Estimated by a model fitted to DFT

ML-predicted HSE06 predicts that vanadium in an interstitial position neighboring Cl substituting for C in 4H-silicon carbide has a binding energy (positive if they attract) (Cl_C(-1) + vanadium_i(0) → Cl_C–vanadium_i(-1)) of 1.68 eV.

ML-estimated HSE06 predicts that the N_O-Lu_Hf associate in monoclinic hafnium oxide (P2_1/c) (remark: shallow levels aren't counted) has a transition level below conduction band (+2/+1) of 4.16 eV.